Q: What does ML-r²SCAN with HSE06 band edges give for Al(Sn) in orthorhombic ordered Sn0.25Ge0.75O2 (Immm) (in the growth regime where the defect forms most readily) (remark: further charges may be stable)?
A: The formation energy (EF = Eg/2) is 0.2 eV.

Task: estimate the ML-r²SCAN+rVV10 result for P63/mcm Hf5Si3(10-10) on P4/nmm CuMnAs(001) (remark: this method failed a lab check).
Answer: work of separation W_sep 3.9 J m-2

Q: What does ML-r²SCAN and r²SCAN+rVV10 give for trigonal At5 Cs1 Cu1 Ga1 (P3)?
A: The total (electronic + ionic) dielectric constant is 8.

Task: estimate the ML-DFT (r2SCAN) result for monoclinic Co1 Ga1 Y2 (P2_1/m).
Answer: predicted Eg 0.0 eV

Q: What does ML-r²SCAN+rVV10 with HSE06 band edges give for monolayer HfSe2 on Bi(01-12) (remark: this method failed a lab check)?
A: The φBn is 0.2 eV.

Q: What does ML-DFT (r2SCAN) give for cubic Fe1 Ge1 Mn2 (Fm-3m)?
A: The orientation-averaged linear expansion coefficient α(300 K) is 17 10⁻⁶/K.

Task: estimate the ML-DFT (r2SCAN) result for neutral V(Cu) in tetragonal Cu1 Fe2 (I4/mmm) (Cu-rich conditions).
Answer: ΔEf 1.4 eV

Q: What does ML-DFT (r2SCAN) give for the (110) surface of Fe5Si8Sn4Rh10 (I-43m)?
A: The E_vac − EF is 4.7 eV.

Task: estimate the ML-r²SCAN with HSE06 band edges result for GaN(0001) with a HfGe2 overlayer (remark: this method failed a lab check).
Answer: φBn 0.4 eV

Task: estimate the ML-HSE06+SOC result for the Al0.75Ga0.25As0.3125P0.5625Sb0.125/ZnxMg1−xS (x = 0.25) interface, (001) orientation, at the in-plane lattice constant of GaAs0.3125Sb0.6875 (remark: this method failed a lab check).
Answer: conduction band offset Ec(Zn0.25Mg0.75S) − Ec(Al0.75Ga0.25As0.3125P0.5625Sb0.125) 0.4 eV

Q: What does ML-DFT (r2SCAN) give for a dilute V impurity in α-Cr?
A: The enthalpy of dissolution of the solute from its elemental form is 0.2 eV.

Q: What does ML-r²SCAN+rVV10 give for the (114) surface of YGa2Ge2 (I4/mmm)?
A: The E_vac − EF is 4.1 eV.

Task: estimate the ML-DFT (r2SCAN) result for monoclinic Bi1 In5 (C2/m).
Answer: free-carrier plasma frequency 7.8 eV

Task: estimate the ML-r²SCAN+U result for tetragonal Cs2 F4 Ni1 (I4/mmm) (remark: without LO-TO splitting).
Answer: ω_max(Γ) 388 cm⁻¹

Q: What does ML-DFT (r2SCAN) give for orthorhombic Al1 O3 Tl1 (Pnma)?
A: The conduction-band effective mass is 0.25 m_0.

Task: estimate the ML-r²SCAN+rVV10 result for orthorhombic Hf1 S3(010) surface (Cmcm) (from the bulk band edges).
Answer: ionization potential (IP) 6.1 eV

Q: What does ML-DFT (r2SCAN) give for crystalline TiSiC2 on amorphous ZrO2 (remark: a learned potential made the glass)?
A: The unrelaxed work of separation is 2.8 J m-2.

Q: What does ML-hybrid DFT (HSE06) give for tetragonal Ba3 F12 In2 (P4/mbm)?
A: The predicted Eg is 7.0 eV.

Task: estimate the ML-DFT (r2SCAN) result for Ba6Al24Co3PS42 (P-1).
Answer: modulus of elasticity in shear 23 GPa

Q: What does ML-DFT (r2SCAN) give for tetragonal Al1 Ni6 Ta1 (P4/mmm)?
A: The modulus of elasticity in shear is 114 GPa.

Task: estimate the ML-DFT (r2SCAN) result for Ba4CoFeN4 (Pnma).
Answer: conduction-band effective mass 1.8 m_0

Q: What does ML-r²SCAN with HSE06 band edges give for H-terminated diamond(100) with a TaRh3 overlayer (remark: this method failed a lab check)?
A: The φBn is 4.7 eV.

Q: What does ML-DFT (PBEsol) give for the (100) surface of Sb2Cu (P4/mmm)?
A: The E_vac − EF is 4.5 eV.

Task: estimate the ML-DFT (r2SCAN) result for orthorhombic Ag2 Si1 (Cmcm).
Answer: modulus of elasticity in shear 30 GPa